Estimates from a network trained on simulations (not simulated directly):

Compound & Symmetry & Method & Mean electron mass [electron masses] \\
\hline
Cu1 Li1 Lu2 Se4 & No. 10 & ML-r2SCAN+rVV10 & 0.47 \\